Neural-network predictions for known or invented materials (not calculations):

ML-r2SCAN+U run on UCaLiF8 [I-4] finished: hole mass = 48 m_e
ML-r²SCAN run on GaP (001)/Ag3Sb interface finished: areal energy density of the interface = 0.76 J m-2
ML-HSE06 run on amorphous silicon aluminum yttrium oxynitride (Al/(Si+Al+Y) = 0.31, Y/(Si+Al+Y) = 0.25, N/(N+O) = 0.22) (remark: a learned potential made the glass) finished: predicted band gap Eg including band-tail states = 4.57 eV
ML-r2SCAN with hybrid band edges run on 1L MoSe2/a-Hf0.5Sn0.5O1.22N0.52 interface (remark: a learned potential made the glass; this method failed a lab check) finished: conduction-edge offset (Hf0.5Sn0.5O1.22N0.52 relative to MoSe2) = 0.07 eV
ML-r²SCAN run on OsLaSr2O6 [P21/c] finished: hole mass = 3.4 m_e
ML-r²SCAN run on BeHgPO4 [Pna21] (remark: without LO-TO splitting) finished: top zone-centre optical mode = 1217 cm-1
ML-r²SCAN run on Al3Ti9N6O2(100) surface [Pm] finished: work function Φ = 3.53 eV
ML-r²SCAN run on Ba2V3F10 [C2/m] finished: E_f = -3.50 eV atom⁻¹
ML-r²SCAN run on CrMnAs5(100) surface [P21/m] finished: r2SCAN-calculated adsorption energy E_ads for N2 = 0.58 eV
ML-r²SCAN run on Zr6CoIn2 [P-62m], neutral In vacancy, In-rich finished: formation energy = 3.05 eV
ML-HSEsol run on SnRb2CdS4 [C2/c] finished: E_f = -0.95 eV atom⁻¹
ML-r2SCAN+rVV10 with HSE06 band edges run on NbAu2 (11-20) (P6/mmm)/RuSi (100) (P213) stack (remark: this method failed a lab check) finished: barrier height ΦBn = 0.42 eV